Surrogate-model predictions

Task: estimate the surrogate HSE06 result for an extra Cu atom between lattice sites immediately neighbouring the Al monovacancy in sapphire (Al2O3) (remark: shallow levels aren't counted).
Answer: location of ε(+2/+1) above the valence band edge 0.66 eV